Rough figures, taken from calculations and perturbed at random

Calculations on the 0 state of vacancy-assisted C on O sites (with V_O) in HfO2 (monoclinic) with approximate r2SCAN yield a migration barrier (along [0 1 0]) of 2.71 eV.